Compound; Space group; System; Theory; Remark; Result
monoclinic C5H13NO7; P21; -; ML-DFT-HSE06; -; predicted band gap 6.50 eV
Y8Ta2B3N4; C2; -; ML-DFT-PBEsol; -; enthalpy of formation -0.97 eV/atom
orthorhombic MoVO5; Pmn21; (1 0 0) slab, from the bulk band edges; ML-DFT-HSE06; -; ionization energy 8.06 eV
triclinic ReTe2; P-1; lithium at an interstitial site (Li_{i}); an ML model of the study of a defect (r2SCAN+rVV10, against HSE06's band edges); further charges may be stable; energy of formation of the defect with the Fermi energy at the gap centre, in the growth limit that favours it 0.86 eV
tetragonal Ag2Ga4Cd4Rb2Se11; I-42m; temperature: 300; ML-r2SCAN+rVV10; -; average LTC at 300 K excluding isotope scattering, from r2SCAN Boltzmann transport calculations 0.46 W/(m·K)
HgMnMoO4F; Pbam; -; ML-DFT-r2SCAN; -; shear modulus μ 23.8 GPa
trigonal Mn2WN; P3m1; (0001) slab; ML-DFT-r2SCAN; -; surface energy σ 1.96 J/m2
triclinic Ge5S8; P-1; -; ML-DFT-HSE06; -; predicted band gap 2.46 eV
LiNbO3(11−20)/Au(111) interface; -; -; ML-r2SCAN+rVV10 with HSE06 band edges; -; n-SBH 1.26 eV
triclinic C26H37ClO6SSi; P1; carbon vacancy defect (Vac_{C}); ML-DFT-HSE06; further charges may be stable; (0/−1) acceptor level above the valence band 4.06 eV
tetragonal Ga4CdSb4S; I-4; -; ML-r2SCAN+rVV10; -; shear modulus μ 29.7 GPa
La4Mg9Al9Pd9; P-3m1; -; ML-DFT-r2SCAN; -; ρ(300 K) 36.4 μΩ·cm
orthorhombic SnCd2SeS2; Cmc21; -; ML-QSGW; -; predicted band gap 2.75 eV
a-Se-W-Te-As (25 at.% W, 13 at.% Te and 12 at.% As, balance Se); -; -; ML-r2SCAN with HSE06's shift; "a learned potential made the glass; this method failed a lab check"; predicted E_g (Tauc) 1.54 eV
RbK5I6; C2/m; K vacancy; ML-DD-RSH-CAM; further charges may be stable; (+1/0) donor level above the valence band 1.08 eV
Sn4Ge2Ir11; P-1; neutral Ir vacancy, Ir-rich; ML-DFT-r2SCAN; -; ΔE_f 0.11 eV
MnZrSe3; R3c; -; ML-r2SCAN+rVV10; -; effective mass of electrons 1.23 m_0
hexagonal GaMn4MgC2; P-6m2; (11-20) slab; ML-DFT-r2SCAN; -; adsorption energy E_ads of H at the r2SCAN level -0.58 eV
hexagonal InHf4C2B; P-6m2; -; ML-DFT-r2SCAN; -; predicted band gap 0.00 eV
K2V(H2P2O7)2·2H2O; P-1; -; ML-r2SCAN+U and HSE06; -; ε(0) 5.43
monoclinic V4AgLi3O12; C2; -; ML-DFT-r2SCAN; -; enthalpy of formation -2.35 eV/atom
monoclinic Ga4Sc3Zr5La8N10; Pm; -; ML-DFT-r2SCAN; -; predicted band gap 0.00 eV
orthorhombic TmKSiS4; P212121; (0 0 1) slab, from the bulk band edges; ML-r2SCAN+rVV10; 4f levels left out; ionization energy 4.30 eV
tetragonal SnO(001) on an InAlSb2(100) [P-4m2] [zincblende (110)] substrate; -; -; ML-r2SCAN+rVV10; this method failed a lab check; interfacial work of separation 0.28 J/m2